ML estimates for known or invented materials (not calculations)

At the ML-r²SCAN+rVV10 level, non-crystalline Se48Si34As18 (remark: a learned potential made the glass) shows an energy of formation from the elements of -0.23 eV atom⁻¹.

At the ML-r2SCAN level, EuBS3O12 in C2/c (remark: without LO-TO splitting) shows a highest optical phonon frequency at Γ of 1398 1/cm.